{"formula": "Bi15PdV16O64", "sg": "Imm2", "case": "temperature: 300 K", "xc": "ML-r2SCAN", "isotopically pure lattice thermal conductivity [W/(m K)]": 1.1}
{"formula": "melt-quenched amorphous Al–Si–La–O–N (18.5 at.% Al, 14 at.% Si, 8.7 at.% La, 38.8 at.% O and 20 at.% N)", "xc": "ML-r2SCAN", "remark": "a learned potential made the glass", "formation energy [eV/atom]": -2.5}
{"formula": "melt-quenched amorphous Y13.5Sr12.3Ta6.9Si5.8O61.5", "xc": "ML-r2SCAN+rVV10", "remark": "a learned potential made the glass", "density [g/cm³]": 5.2}
{"formula": "Be2V2O7", "sg": "P21/c", "case": "(100) surface, from the bulk band edges", "xc": "ML-r2SCAN+U", "ionization energy [eV]": 9.2}
{"formula": "Li3AgO2", "sg": "Ibam", "case": "Ag on the Li site, under the most favorable growth conditions for the defect", "xc": "ML-r2SCAN with HSE06 band edges", "remark": "further charges may be stable", "formation energy with Fermi level in mid gap [eV]": 0.9}
{"formula": "4H-SiC covered by amorphous Zr0.6Zn0.4O1.6", "xc": "ML-r2SCAN with hybrid band edges", "remark": "a learned potential made the glass; this method failed a lab check", "electron barrier [eV]": 0.1}
{"formula": "SiSn (Sn fraction 0.0625)/InAlP (In fraction 0.75) heterojunction, strained to GaAs (110)", "xc": "ML-HSE06+SOC", "remark": "this method failed a lab check", "electron barrier from the first layer into the second [eV]": 0.5}
{"formula": "CaAl4Te7", "sg": "P1", "xc": "ML-HSEsol", "static permittivity": 9}
{"formula": "Sc3AlCo3Mo", "sg": "P63/mmc", "xc": "ML-r2SCAN", "shear modulus [GPa]": 49}
{"formula": "VTcN4H4", "sg": "Pmma", "xc": "ML-r2SCAN", "remark": "without LO-TO splitting", "top optical phonon [cm-1]": 3326}
{"formula": "melt-quenched amorphous SnGeTeSe (atomic ratio Sn:Ge:Te:Se = 9:29:5:57)", "xc": "ML-r2SCAN+rVV10", "remark": "a learned potential made the glass", "formation energy [eV/atom]": -0.2}
{"formula": "Hf21Ti3ZnSn7Ir4", "sg": "P1", "xc": "ML-r2SCAN", "bulk modulus [GPa]": 131}
{"formula": "melt-quenched amorphous Si–Ta–O–N (31.9 at.% Si, 3.5 at.% Ta, 48.4 at.% O and 16.1 at.% N)", "xc": "an ML model of a learned potential", "density [g/cm³]": 3.1}
{"formula": "Nb3Hf gate on amorphous Al2O3", "xc": "ML-r2SCAN", "remark": "a learned potential made the glass", "unrelaxed work of separation [J/m²]": 3.2}
{"formula": "In0.0625Ga0.9375As0.1875P0.8125/In0.3125Ga0.6875P on AlAs0.5P0.5(110)", "xc": "ML-HSE06+SOC", "remark": "this method failed a lab check", "electron barrier from the first layer into the second [eV]": 0.0}
{"formula": "melt-quenched amorphous Y–Si–O–N (25.2 at.% Y, 16.1 at.% Si, 35.8 at.% O and 22.9 at.% N)", "xc": "ML-r2SCAN with HSE06's shift", "remark": "a learned potential made the glass; this method failed a lab check", "predicted Tauc gap [eV]": 4.1}